Properties predicted by machine learning for real and hypothetical materials (not calculations)

According to ML-r²SCAN, AuSb2 on Si(001), with segregated Ag has an interfacial energy per unit area (γ_int) of 0.76 J m-2.
At the ML-r²SCAN level, the (010) face of IrInBi [No. 25] shows a r²SCAN adsorption energy of N of 1.07 eV.
According to an ML model of a dielectric-dependent hybrid with spin–orbit coupling, the β-Al0.5In0.25Ga1.25O3/β-AlGaO3 interface, coherently strained to (−201)-oriented β-Al0.5Ga1.5O3 (remark: this method failed a lab check) has a conduction band offset ΔEc (positive if lower in β-Al0.5In0.25Ga1.25O3) of 0.60 eV.
According to ML-r²SCAN, the (001) face of TiTa3N6 [No. 10] has a work function of 4.62 eV.
At the ML-r²SCAN level, LaMg3Pd2 [No. 191] shows a modulus of rigidity of 25.1 GPa.
At the ML-r2SCAN+rVV10 with HSE06 band edges level, a missing Mg atom in BaMg5Te6 [No. 12] (in the growth that favours it most) (remark: further charges may be stable) shows a defect formation energy at mid-gap of 0.05 eV.
At the ML model of a dielectric-dependent hybrid with spin–orbit coupling level, K0.5Ag0.5TaO3/Ca0.5Pb0.5SnO3 on SrTiO3(001) (remark: this method failed a lab check) shows a valence band offset ΔEv (positive if lower in Ca0.5Pb0.5SnO3) of -0.64 eV.
At the ML-DD-RSH-CAM level, P vacancy in Mg2GeSiP4 [I-4] (remark: further charges may be stable) shows a trap level Et − Ev (0/-) of 1.51 eV.